LaAl(BO3)2 [C2]
functional: ML-DFT-r2SCAN
E_f: -3.12 eV atom⁻¹

1L-ZrS3 on a Sc(0001) electrode
functional: ML-r2SCAN+rVV10
unrelaxed separation energy per unit area: 6.32 J/m²

1L-MoSSe (S side down) on a VSe2 electrode
functional: ML-r2SCAN+rVV10 with HSE06 band edges
remark: this method failed a lab check
Schottky barrier Φ_n: 0.77 eV

silicon magnesium oxynitride glass (Mg/(Si+Mg) = 0.06, N/(N+O) = 0.2)
functional: ML-DFT-r2SCAN
remark: a learned potential made the glass
formation energy per atom: -2.46 eV atom⁻¹

NiSb on InAs(001)
functional: ML-DFT-r2SCAN
interfacial energy: 0.83 J/m²

PKU-5 (Al4B6O15), Mg on Al's site
functional: ML-DD-RSH-CAM
remark: further charges may be stable
acceptor level (0/−) above E_v: 2.69 eV

Sc0.41Ta0.37Y0.22O1.87 glass
functional: ML-r2SCAN+rVV10
remark: a learned potential made the glass
formation energy per atom: -3.52 eV atom⁻¹

Mg4SiGeO8 [Pnnm], (110) face, from the bulk band edges
functional: ML-DFT-HSE06
IP: 7.31 eV

ZnMnO3 [Pnma], (010) face, from the bulk band edges
functional: ML-DFT-HSE06
IP: 7.35 eV

P42/mnm Bi2MgO6(110) on Pn-3m Cu2O(110)
functional: ML-r2SCAN+rVV10 with HSE06 band edges
barrier height for holes going from Bi2MgO6 to Cu2O: -1.00 eV

La4CuAl3O12 [P-1], (010) face
functional: ML-DFT-r2SCAN
IP: 6.12 eV

a-Al2O3 with a largely disordered AlSr metal gate
functional: ML-DFT-r2SCAN
remark: a learned potential made the glass
unrelaxed interfacial separation energy per unit area: 2.39 J/m²

junction between SrxPb1−xZrO3 (x = 0.5) and NaNbO3, coherently strained to (001)-oriented BiIn0.75Lu0.25O3
functional: an ML model of a dielectric-dependent hybrid+SOC
remark: this method failed a lab check
barrier height for holes going from Sr0.5Pb0.5ZrO3 to NaNbO3: 0.57 eV

O24H42Br2N2S2Ti2 [P-1]
functional: ML-r2SCAN+rVV10
predicted band-gap energy: 2.91 eV

C9H19NO7 [P1]
functional: ML-r2SCAN+rVV10
average electron effective mass: 8.3 m_0

Ca3In2Ga3 [Cmcm]
functional: ML-DFT-r2SCAN
E_f: -0.55 eV atom⁻¹